monoclinic SnMgMnF7(10-3) surface (P2_1/c), from the bulk band edges; ML-r2SCAN+U; ionisation energy 6.9 eV